Rough figures, taken from calculations and perturbed at random

With approximate HSE06, we obtain for the Sc_Ga-V_Ga complex in wurtzite GaN [P63mc] (remark: Sc_Ga–v_Ga can rearrange into a lower defect) a E_C − ε(+1/0) of 2.9 eV. With approximate HSE06, we obtain for substitutional Al on the Zr site with a single O vacancy as its nearest neighbour in monoclinic ZrO2 an energy of the +1/0 transition below the conduction band bottom of 1.01 eV.